| formula | symmetry | functional | maximum integrated spin magnetization within an atomic sphere [Bohr magnetons] |
|---|---|---|---|
| monoclinic SrV$_2$O$_6$ | C2/m | ML-r²SCAN | 0.81 |
| triclinic Cu(AsF$_6$)$_2$ | P$\bar{1}$ | ML-r2SCAN+U+rVV10 | 0.83 |